# Estimates from a network trained on simulations for real and hypothetical materials

| crystal | symmetry | case | functional | formation energy E_f [eV] |
|---|---|---|---|---|
| ordered Ga0.5Al0.5P | R3m | neutral Al vacancy (V_Al), Al-rich | ML-r²SCAN | 5.45 |
| Ti5Al3O | P6_3/mcm | neutral O vacancy (V_O), O-rich | ML-r²SCAN | 5.90 |